Surrogate-model predictions

| crystal | symmetry | system | method | remark | result |
|---|---|---|---|---|---|
| low quartz (silicon(IV) oxide) | - | B–Li defect pair (BSi–LiSi) | ML-estimated HSE06 | shallow levels aren't counted | (1-/2-) thermodynamic transition level above the valence band edge 3.58 eV |
| alpha-tin(II) oxide | - | La–Zn defect pair (LaSn–ZnSn) | ML-predicted HSE06 | shallow levels aren't counted | (1+/0) thermodynamic transition level above the valence band edge 0.17 eV |
| wurtzite ZnO | P63mc | Fe on Zn's site next to Ga on O's site | ML-estimated HSE06 | shallow levels aren't counted | (3+/2+) thermodynamic transition level above the valence band edge 0.63 eV |
| gallium mononitride | - | Ti–Co defect pair (Ti_Ga–Co_i) | surrogate HSE06 | shallow levels aren't counted | (2+/1+) thermodynamic transition level above the valence band edge 2.09 eV |
| beta-Ga2O3 | C2/m | Re on Ga's site next to interstitial H | ML-predicted HSE06 | shallow levels aren't counted | (3+/2+) thermodynamic transition level above the valence band edge 2.15 eV |
| zircon-type hafnium(IV) silicate | - | Re–Cu defect pair (Re_Hf–Cu_i) | ML-HSE06 | shallow levels aren't counted | (3+/2+) thermodynamic transition level above the valence band edge 1.96 eV |
| alpha-Al2O3 | R-3c | Cl on O's site next to Li on Al's site | ML-estimated HSE06 | shallow levels aren't counted | (0/1-) thermodynamic transition level above the valence band edge 1.36 eV |
| sinoite (disilicon dinitride oxide) | - | Ag–O defect pair (AgSi–ON) | estimated HSE06 | shallow levels aren't counted | (1+/0) thermodynamic transition level above the valence band edge 0.4 eV |
| HfO2 | Pca21 | As on Hf's site next to Mo on Hf's site | ML-predicted HSE06 | shallow levels aren't counted | (2+/1+) thermodynamic transition level above the valence band edge 3.14 eV |
| cubic boron monoarsenide | - | Al–Ti defect pair (AlB–TiB) | surrogate HSE06 | shallow levels aren't counted | (1+/0) thermodynamic transition level above the valence band edge 1.06 eV |
| hafnium zirconate | Pc, #7 | vacancy–Be defect pair (V_Hf–Be_i), an ordered alloy | surrogate HSE06 | shallow levels aren't counted | (2+/1+) thermodynamic transition level above the valence band edge 1.11 eV |
| zinc-blende GaAs | F-43m | vacancy of Ga next to interstitial Ni | ML-estimated HSE06 | shallow levels aren't counted | (1-/2-) thermodynamic transition level above the valence band edge 0.9 eV |
| α-quartz germanium(IV) oxide | P3121, #152 | Li–W defect pair (LiGe–WGe) | ML-predicted HSE06 | shallow levels aren't counted | (1+/0) thermodynamic transition level above the valence band edge 2.06 eV |
| monoclinic ZrO2 | P21/c | interstitial Be next to interstitial vanadium (V, which isn't a vacancy) | ML-HSE06 | shallow levels aren't counted | (2+/1+) thermodynamic transition level above the valence band edge 3.96 eV |
| cubic Y2O3 | Ia-3 | B on Y's site next to Si on Y's site | ML-HSE06 | shallow levels aren't counted | (2-/3-) thermodynamic transition level above the valence band edge 5.45 eV |
| aluminium nitride | - | Fe–Ga defect pair (FeAl–GaAl) | estimated HSE06 | shallow levels aren't counted | (1+/0) thermodynamic transition level above the valence band edge 0.44 eV |
| 2H-tungsten(IV) selenide | - | In–vacancy defect pair (InW–VW) | surrogate HSE06 | shallow levels aren't counted | (1-/2-) thermodynamic transition level above the valence band edge 0.65 eV |
| bixbyite In2O3 | Ia-3 | interstitial Cu next to interstitial Ni | ML-estimated HSE06 | shallow levels aren't counted | (2+/1+) thermodynamic transition level above the valence band edge 2.01 eV |
| gallium monophosphide | - | Cl–Sb defect pair (ClP–SbGa) | surrogate HSE06 | shallow levels aren't counted | (1+/0) thermodynamic transition level above the valence band edge 1.49 eV |
| 2H-MoS2 | P63/mmc | Ga on S's site next to Re on Mo's site | ML-HSE06 | shallow levels aren't counted | (1+/0) thermodynamic transition level above the valence band edge 0.31 eV |
| rhombohedral perovskite lanthanum aluminium oxide | - | Ga–O defect pair (Ga_La–O_i) | ML-estimated HSE06 | shallow levels aren't counted | (2+/1+) thermodynamic transition level above the valence band edge 0.58 eV |
| boron nitride | F-43m, #216 | C–Cl defect pair (CB–ClN) | ML-predicted HSE06 | shallow levels aren't counted | (1+/0) thermodynamic transition level above the valence band edge 5.31 eV |
| antiferrodistortive strontium titanium trioxide | - | Si–Zn defect pair (SiSr–ZnSr) | ML-HSE06 | shallow levels aren't counted | (3+/2+) thermodynamic transition level above the valence band edge 0.37 eV |
| MgO | Fm-3m | O on Mg's site next to Zr on Mg's site | estimated HSE06 | shallow levels aren't counted | (2+/1+) thermodynamic transition level above the valence band edge 3.62 eV |
| anatase (titanium(IV) oxide) | - | As–Ni defect pair (As_O–Ni_i) | ML-HSE06 | shallow levels aren't counted | (1+/0) thermodynamic transition level above the valence band edge 2.59 eV |
| 4H-carborundum | - | Cl–Cl defect pair (ClC–ClSi) | surrogate HSE06 | shallow levels aren't counted | (3+/2+) thermodynamic transition level above the valence band edge 0.82 eV |
| indium gallium zinc oxide | P2/m, #10 | Ba–O defect pair (Ba_Zn–O_i), an ordered alloy | ML-HSE06 | shallow levels aren't counted | (1+/0) thermodynamic transition level above the valence band edge 0.86 eV |
| zircon (ZrSiO4) | - | Ta–vacancy defect pair (TaZr–VO) | ML-predicted HSE06 | shallow levels aren't counted | (2-/3-) thermodynamic transition level above the valence band edge 6.24 eV |
| wurtzite beryllium monoxide | P63mc, #186 | Cl–Se defect pair (ClO–SeO) | surrogate HSE06 | shallow levels aren't counted | (1-/3-) thermodynamic transition level above the valence band edge 9.45 eV |
| fluorite calcium difluoride | - | Si–W defect pair (SiCa–WCa) | ML-HSE06 | shallow levels aren't counted | (0/1-) thermodynamic transition level above the valence band edge 7.91 eV |
| beta-trisilicon tetranitride | P63/m, #176 | Na–O defect pair (Na_i–O_i) | ML-predicted HSE06 | shallow levels aren't counted | (1+/1-) thermodynamic transition level above the valence band edge 1.73 eV |
| rutile SnO2 | P42/mnm | As on O's site next to a vacancy of Sn | ML-predicted HSE06 | shallow levels aren't counted | (4+/3+) thermodynamic transition level above the valence band edge 1.23 eV |